Machine-learning estimates, not calculations

Q: What does surrogate HSE06 give for an extra, interstitial Cr atom beside Ga substituting for Al in wurtzite AlN?
A: The pair binding energy (Ga_Al(0) + Cr_i(0) → Ga_Al–Cr_i(0)) is 0.19 eV.

Task: estimate the ML-estimated HSE06 result for a complex of Cd on the Si site and a vacancy on the O site in α-quartz SiO2 (remark: shallow levels aren't counted).
Answer: 0/-1 level relative to the VBM 4.06 eV

Q: What does ML-estimated HSE06 give for substitutional Na on the Al site and the Ca_Al substitutional defect on neighbouring sites in α-Al2O3 (space group R-3c) (remark: shallow levels aren't counted)?
A: The transition level for +1/0 relative to the VBM is 0.65 eV.

Q: What does ML-HSE06 give for N occupying one Ga site in the first coordination shell of interstitial Be in wurtzite GaN (space group P63mc)?
A: The binding energy (Fermi level at mid-gap) is 2.17 eV.

Q: What does ML-estimated HSE06 give for a complex of a magnesium atom occupying a silicon site and an extra, interstitial potassium atom in 4H-SiC (remark: shallow levels aren't counted)?
A: The ε(+1/0) referenced to the valence band edge is 0.33 eV.

Q: What does estimated r2SCAN give for Fe substituting Ga and migrating via a Ga vacancy [-1] in GaAs (zinc-blende)?
A: The migration barrier is 2.08 eV.

Q: What does estimated r2SCAN give for diffusing Co interstitials in the +1 charge state in HfO2 (space group Pca21) (polar orthorhombic)?
A: The kinetic barrier to long-range diffusion is 2.07 eV.

Task: estimate the ML-HSE06 result for B on Hf's site next to interstitial Cr in Hf0.5Zr0.5O2 in hafnia's polar orthorhombic form, with Hf and Zr in alternate (001) planes.
Answer: binding energy (positive if they attract) (B_Hf(-1) + Cr_i(+4) → B_Hf–Cr_i(+3)) 3.25 eV

Q: What does ML-predicted r2SCAN give for Zr_i in charge state 0 in Si2N2O (orthorhombic)?
A: The migration enthalpy is 0.89 eV.

Task: estimate the estimated HSE06 result for Ga on O's site next to Li on Ga's site in β-Ga2O3.
Answer: pair binding energy for a Fermi level at mid-gap 4.86 eV

Q: What does ML-estimated HSE06 give for a nearest-neighbor pair of a nitrogen interstitial and gallium in place of one zirconium atom in monoclinic ZrO2 (space group P21/c)?
A: The binding energy (positive if they attract) (Ga_Zr(-1) + N_i(-2) → Ga_Zr–N_i(-3)) is -0.01 eV.

Task: estimate the estimated HSE06 result for one Na atom in an interstitial position and the Se-on-Si substitution side by side in diamond cubic Si (space group Fd-3m).
Answer: binding energy of the complex formed via Se_Si(+1) + Na_i(+1) → Se_Si–Na_i(+2) -0.21 eV

Task: estimate the ML-predicted HSE06 result for O substituting for C and substitutional N on the C site on neighbouring sites in diamond.
Answer: binding energy for N_C(0) + O_C(0) → N_C–O_C(0) 3.74 eV

Q: What does ML-HSE06 give for the first-neighbour pair formed by interstitial H and one P atom in place of a host La atom in hexagonal La2O3?
A: The reaction energy gain for P_La(+2) + H_i(+1) → P_La–H_i(+3) is 0.58 eV.